1. amorphous aluminum-arsenic-tellurium (28 at.% Al, 14 at.% As and 58 at.% Te): ML-r2SCAN+rVV10 (remark: a learned potential made the glass) ΔE_form -0.23 eV per atom
2. R-3m GaGeTe(0001) on P63/mmc Ru(0001): ML-r2SCAN+rVV10 (remark: this method failed a lab check) W_sep 1.45 J m-2
3. MgBa₃Sb₂O₉ (space group P6₃/mmc), Sc_Mg: ML-DD-RSH-CAM (remark: further charges may be stable) E(1+/0) - E_VBM 5.86 eV
4. LiH7C3O3 (space group C2/m): ML-r2SCAN+rVV10 (remark: without LO-TO splitting) maximum zone-center phonon frequency (no LO-TO splitting) 3229 1/cm
5. Zr₂UK₂S₆ (111) surface (space group C2/m): ML-r2SCAN+rVV10 work function φ 3.13 eV
6. Al₄ZnAs₄S (space group R3m), v_S⁰, S-rich: ML-r2SCAN+rVV10 formation energy E_f 4.27 eV
7. NbHfO₃ (space group R-3), v_O⁰, O-rich: ML-r2SCAN+U formation energy E_f 6.28 eV
8. Ca8YCr7F40 (space group P-1): ML-r2SCAN+U and HSE06 static dielectric constant 6.51
9. Zr in the Al matrix (T = 650 K): ML-DFT-r2SCAN free energy change per solute atom on segregation from the bulk to grain boundaries -0.43 eV
10. AgScBaS₃O₁₂ (space group C2/m), Rb_S: ML-r2SCAN with HSE06 band edges (remark: further charges may be stable) E(0/1-) - E_VBM 1.71 eV
11. La2ZrCd2Sn2Au2Se12 (space group P1): ML-DFT-HSE06 estimated energy gap 1.60 eV
12. Ti₂K₃NH₃OF₁₅ (space group P1): ML-DFT-r2SCAN ε_elec from r2SCAN 2.01
13. Cu3AgGeO5 (space group Amm2): ML-DFT-r2SCAN directionally averaged lattice thermal conductivity κ_l at room temperature for a monoisotopic composition (Peierls–Boltzmann equation, r2SCAN) 3.5 W/(m·K)
14. Cs3GeS3 (space group C2/m): ML-r2SCAN+rVV10 hole effective mass m_p* 1.56 mₑ
15. B₁₁H₈Ti₄ (space group P2₁/m): ML-r2SCAN+rVV10 ΔH_f -0.47 eV per atom
16. Bi₃SrO₄Cl₃ (10-2) surface (space group P2₁): ML-DFT-r2SCAN ionization potential (IP) 6.34 eV